Task: estimate the ML-r2SCAN result for Al8Cr16Si3Ge3O2 in No. 2.
Answer: estimated energy gap 0.00 eV